| formula | space group | system | theory | remark | result |
|---|---|---|---|---|---|
| amorphous Ge$_{23}$As$_{18}$S$_{59}$ (at.%) | - | - | ML-r²SCAN+D3 | a learned potential made the glass | formation energy per atom -0.2 eV atom⁻¹ |
| Cd9Te7Se2 | F222 | - | ML-r²SCAN and r²SCAN+rVV10 | - | static ε$_r$ 11 |
| Ir(111) on LaAlO3(10−14) (rhombohedral perovskite structure) | - | - | ML-r²SCAN+rVV10 with HSE06 band edges | - | electron Schottky barrier 2.1 eV |
| Co$_2$RhIrAl$_4$ | #166 | single Ir ↔ Rh site swap, charge: 0 | ML-r²SCAN | - | ΔE for site exchange of a nearby atom pair 0.0 eV |
| HoCo11B | P4/nmm | - | ML-r²SCAN | - | shear modulus of elasticity 67 GPa |
| B$_4$C(010) (Cm) on top of Ta$_3$N$_5$(001) (Cmcm) | - | - | ML-r²SCAN+rVV10 | this method failed a lab check | work of separation 3.5 J/m² |
| PbTe(100) (Fm$\bar{3}$m) covered by TiCoSb(110) (F$\bar{4}$3m) | - | - | ML-r²SCAN+rVV10 with HSE06 band edges | - | VBO (film relative to the substrate) 0.0 eV |
| interface of InAs with Al$_{0.125}$In$_{0.875}$P (substrate: InP(001)) | - | - | ML-HSE06+SOC | this method failed a lab check | VBO (first layer relative to the second layer) 0.6 eV |
| TaC(100)/1L PtS$_2$ | - | - | ML-r²SCAN+rVV10 with HSE06 band edges | this method failed a lab check | electron Schottky barrier 0.7 eV |
| orthorhombic scandium molybdate | - | H interstitial (H$_{\mathrm{i}}$) | ML-DD-RSH-CAM | further charges may be stable | (0/-1) charge transition level above the VBM 6.6 eV |
| amorphous SiO$_2$/HfO$_2$ interface modified by an oxide layer of 75 at.% Po and 25 at.% Sc on a cation basis | - | - | ML-r²SCAN | a learned potential made the glass; this method failed a lab check; the HfO2 is largely crystalline | gate threshold voltage shift -0.78 V |
| HfB$_{12}$(110) (Fm$\bar{3}$m)/InSb(110) (F$\bar{4}$3m) interface | - | - | ML-r²SCAN+rVV10 with HSE06 band edges | this method failed a lab check | electron Schottky barrier -0.2 eV |